Rough figures, taken from calculations and perturbed at random

compound & space group & system & functional & remark & result \\
\hline
α-quartz SiO2 & P3221 & Mg–As defect pair (MgSi–AsSi) & approximate DFT-HSE06 & As_Si–Mg_Si(-3) has rearranged away from the named sites; the host may rearrange around As_Si–Mg_Si(-3); As_Si–Mg_Si(-3) may not be converged & binding energy Eb for As_Si (q = -1) + Mg_Si (q = -2) ⇌ (As_Si–Mg_Si) (q = -3) (isolated defects minus complex) -1.32 eV \\
cubic diamond (C) & - & H–Si defect pair (H_i–Si_C) & approximate DFT-HSE06 & Si_C–H_i(0) is lower with its parts further apart & binding energy Eb for neutral defects (isolated defects minus complex) -0.52 eV \\
HfZrO4 & Pc & La–Ga defect pair (LaZr–GaHf), chemically ordered alloy & approximate DFT-HSE06 & the host may rearrange around Ga_Hf–La_Zr(0) & binding energy Eb for neutral defects (isolated defects minus complex) 1.49 eV \\
cubic Y2O3 & Ia-3 & Ge on Y's site next to interstitial O & approximate DFT-HSE06 & Ge_Y–O_i(-1) is lower with its parts further apart & binding energy Eb for Ge_Y (q = +1) + O_i (q = -2) ⇌ (Ge_Y–O_i) (q = -1) (isolated defects minus complex) 0.05 eV \\
h-BN & P63/mmc & vacancy–O defect pair (VB–ON) & approximate DFT-HSE06 & v_B can rearrange into a lower defect & binding energy Eb for O_N (q = +1) + Vac_B (q = -2) ⇌ (O_N–Vac_B) (q = -1) (isolated defects minus complex) 5.62 eV \\
MgO & Fm-3m & B on Mg's site next to Na on Mg's site & approximate DFT-HSE06 & - & binding energy Eb for B_Mg (q = 0) + Na_Mg (q = -1) ⇌ (B_Mg–Na_Mg) (q = -1) (isolated defects minus complex) -0.15 eV \\
monoclinic ZrO2 & P21/c & vacancy–Nb defect pair (VZr–NbZr) & approximate DFT-HSE06 & the host may rearrange around Nb_Zr–v_Zr(+1); the host may rearrange around v_Zr(0); v_Zr can rearrange into a lower defect & binding energy Eb for Fermi level at the host's own trapped hole's level (isolated defects minus complex) 0.32 eV \\
bixbyite In2O3 & - & W–Hf defect pair (WIn–HfIn) & approximate DFT-HSE06 & Hf_In–W_In(+4) may not be converged & binding energy Eb for Hf_In (q = +1) + W_In (q = +3) ⇌ (Hf_In–W_In) (q = +4) (isolated defects minus complex) -0.98 eV \\
monoclinic HfO2 & - & Ti–N defect pair (TiHf–NO) & approximate DFT-HSE06 & - & binding energy Eb for neutral defects (isolated defects minus complex) 0.16 eV \\
diamond cubic Si & - & vacancy–P defect pair (VSi–PSi) & approximate DFT-HSE06 & - & binding energy Eb for neutral defects (isolated defects minus complex) 1.83 eV \\
wurtzite GaN & - & H–P defect pair (H_i–P_N) & approximate DFT-HSE06 & - & binding energy Eb for Fermi energy at the valence band edge (isolated defects minus complex) -0.14 eV \\
alpha-Al2O3 & - & vacancy–Y defect pair (VAl–YAl) & approximate DFT-HSE06 & Y_Al–v_Al can rearrange into a lower defect; v_Al can rearrange into a lower defect & binding energy Eb for neutral defects (isolated defects minus complex) 1.13 eV \\